Surrogate-model predictions

Q: What does estimated r2SCAN+rVV10 give for Fm-3m lithium hydride (100) with an I-42d CuBS2(110) overlayer?
A: The ideal work of separation (W_sep) is 0.37 J/m^2.

Q: What does estimated r2SCAN+rVV10 give for P-4m2 InGaP2(001) [zincblende (100)] with a Pa-3 ruthenium disulfide (100) overlayer?
A: The ideal work of separation (W_sep) is 1.48 J/m^2.

Q: What does estimated r2SCAN+rVV10 give for R-3m SrCN2(01-12) on Pnma GdScO3(001)?
A: The ideal work of separation (W_sep) is 1.44 J/m^2.

Task: estimate the estimated r2SCAN+rVV10 result for P4/mmm FePt(101) on P213 PtAl(100).
Answer: ideal work of separation (W_sep) 2.82 J/m^2

Q: What does estimated r2SCAN+rVV10 give for I41md niobium arsenide (101) with a Fm-3m lanthanum monotelluride (100) overlayer?
A: The ideal work of separation (W_sep) is 1.99 J/m^2.

Task: estimate the estimated r2SCAN+rVV10 result for Fm-3m VN(100) on P-6m2 WN(10-10).
Answer: ideal work of separation (W_sep) 2.26 J/m^2

Q: What does estimated r2SCAN+rVV10 give for Fm-3m Au(111) on I4/mmm BaO2(001) (remark: this method failed a lab check: work of separation)?
A: The ideal work of separation (W_sep) is 0.73 J/m^2.

Q: What does estimated r2SCAN+rVV10 give for I41/amd SrCu2O2(100) with a Pm-3m CuAu3(111) overlayer (remark: this method failed a lab check: work of separation)?
A: The ideal work of separation (W_sep) is 1.33 J/m^2.

Q: What does estimated r2SCAN+rVV10 give for I-4m2 KGa3(112) with a P63/mmc rhenium(10-10) overlayer (remark: this method failed a lab check: work of separation)?
A: The ideal work of separation (W_sep) is 2.82 J/m^2.

Task: estimate the estimated r2SCAN+rVV10 result for Fm-3m lead selenide (110) with a Fm-3m thorium monoselenide (100) overlayer (remark: this method failed a lab check: work of separation).
Answer: ideal work of separation (W_sep) 0.97 J/m^2

Task: estimate the estimated r2SCAN+rVV10 result for lithium(110) on a Ta-terminated ε-Fe2N-structured ditantalum nitride (0001) substrate (remark: this method has passed no lab check, and failed one on pairs that react).
Answer: separation work 2.26 J/m^2

Task: estimate the estimated r2SCAN+rVV10 result for P-3m1 tin disulfide (0001) with a Fd-3m silicon(111) overlayer.
Answer: ideal work of separation (W_sep) 1.35 J/m^2

Q: What does estimated r2SCAN+rVV10 give for P6/mmm YSi2(10-11) on Fm-3m VH2(110)?
A: The ideal work of separation (W_sep) is 1.89 J/m^2.

Task: estimate the estimated r2SCAN+rVV10 result for P63/mcm Ta5N6(0001) on Pnma TcP3(100) (remark: this method failed a lab check: work of separation).
Answer: ideal work of separation (W_sep) 2.63 J/m^2

Q: What does estimated r2SCAN+rVV10 give for Fd-3m YIr2(111) with a P63/mmc dysprosium(10-10) overlayer?
A: The ideal work of separation (W_sep) is 3.64 J/m^2.

Task: estimate the estimated r2SCAN+rVV10 result for P63/mmc manganese telluride (0001) with a P43212 copper(I) sulfide (102) overlayer.
Answer: ideal work of separation (W_sep) 0.67 J/m^2

Q: What does estimated r2SCAN+rVV10 give for Pnma Ru4Si3(010) with a P42/mnm ruthenium dioxide (101) overlayer?
A: The ideal work of separation (W_sep) is 2.61 J/m^2.

Q: What does estimated r2SCAN+rVV10 give for Fm-3m holmium monosulfide (100) with an I4/m Ti5Se4(100) overlayer?
A: The ideal work of separation (W_sep) is 0.7 J/m^2.

Q: What does estimated r2SCAN+rVV10 give for ruthenium aluminide (110) on a scheelite-structured strontium molybdate (001) substrate (remark: this method failed a lab check: a work of adhesion's change between two substrates)?
A: The separation work is 0.9 J/m^2.

Q: What does estimated r2SCAN+rVV10 give for Im-3m Nb(111) on Fm-3m SrF2(111) (remark: this method failed a lab check: work of separation)?
A: The ideal work of separation (W_sep) is 0.87 J/m^2.

Q: What does estimated r2SCAN+rVV10 give for Pnnm chromium tetraboride (100) with a P4/mmm platinum manganese (001) overlayer?
A: The ideal work of separation (W_sep) is 5.65 J/m^2.

Q: What does estimated r2SCAN+rVV10 give for Pm-3m NbRh3(100) with a Pm-3m cobalt aluminide (110) overlayer?
A: The ideal work of separation (W_sep) is 4.7 J/m^2.

Q: What does estimated r2SCAN+rVV10 give for P63/mmc lithium peroxide (11-20) with a P42/n Nb3Si(110) overlayer (remark: this method failed a lab check: work of separation)?
A: The ideal work of separation (W_sep) is 6.25 J/m^2.

Q: What does estimated r2SCAN+rVV10 give for P-6m2 molybdenum phosphide (10-10) with a P63/mmc neodymium(0001) overlayer?
A: The ideal work of separation (W_sep) is 3.35 J/m^2.

Q: What does estimated r2SCAN+rVV10 give for I4/mcm tribarium silicate (001) with a P4/nmm zirconium silicon sulfide (001) overlayer (remark: this method failed a lab check: work of separation)?
A: The ideal work of separation (W_sep) is 0.5 J/m^2.

Task: estimate the estimated r2SCAN+rVV10 result for I4/mmm indium(001) with a P6/mmm LaZn5(10-10) overlayer.
Answer: ideal work of separation (W_sep) 1.81 J/m^2

Q: What does estimated r2SCAN+rVV10 give for Pm-3m PrCd(111) on Fm-3m Na2S(111) (remark: this method failed a lab check: work of separation)?
A: The ideal work of separation (W_sep) is 0.72 J/m^2.

Q: What does estimated r2SCAN+rVV10 give for Fm-3m LuS(100) on Pm-3m TiRu(110)?
A: The ideal work of separation (W_sep) is 2.36 J/m^2.

Task: estimate the estimated r2SCAN+rVV10 result for I4/mmm MoSi2(001) on I23 Bi12SiO20(100) (remark: this method failed a lab check: work of separation).
Answer: ideal work of separation (W_sep) 1.69 J/m^2

Task: estimate the estimated r2SCAN+rVV10 result for Pbcn divanadium carbide (110) with an Ibam Ti6Ge5(110) overlayer.
Answer: ideal work of separation (W_sep) 4.39 J/m^2

Q: What does estimated r2SCAN+rVV10 give for P4/nmm calcium hydride bromide (001) with a P-62m sodium peroxide (10-10) overlayer?
A: The ideal work of separation (W_sep) is 0.33 J/m^2.

Task: estimate the estimated r2SCAN+rVV10 result for F-43m gallium phosphide (110) with a C2/m magnesium metavanadate (10-1) overlayer.
Answer: ideal work of separation (W_sep) 0.36 J/m^2